Compound & Space group & Functional & Static εr \\
\hline
Fe4H8Cl2GeO2 & C2/c & ML-r2SCAN and r2SCAN+rVV10 & 8.5 \\
Sr2Ag2SeTeF2 & Cm & ML-r2SCAN & 14.3 \\
PbBi12O20 & I23 & ML-HSE06 & 46.0 \\
Mg2FeSbO6 & R3 & ML-r2SCAN+U and HSE06 & 12.5 \\
KNdO2 & P63/mmc & ML-r2SCANh & 14.8 \\
Hf12O23 & C2 & ML-HSE06 & 27.0 \\
Y2ZrB5NO11 & C2/m & ML-r2SCAN & 12.2 \\
Cs2SnCl6 & P2_1/c & ML-r2SCAN and r2SCAN+rVV10 & 5.42 \\
K2Ga4O7 & P2_1/c & ML-r2SCAN & 9.7 \\
RaVS3 & Cc & ML-r2SCAN and HSE06 & 14.4 \\
Y4MnOS6 & P63mc & ML-r2SCAN and PBEsol+U & 23.0 \\
NaCuCoF6 & I41/amd & ML-r2SCAN+U and HSE06 & 6.9 \\
PbMgMnCl6 & P-31c & ML-r2SCAN+U+rVV10 and HSE06 & 11.5 \\
CdHgSe2 & I-42d & ML-r2SCANh & 15.4 \\
NaCoPaO4 & Imma & ML-r2SCAN+U and HSE06 & 12.6 \\
Mg2UN3 & C2/m & ML-r2SCAN & 26.6 \\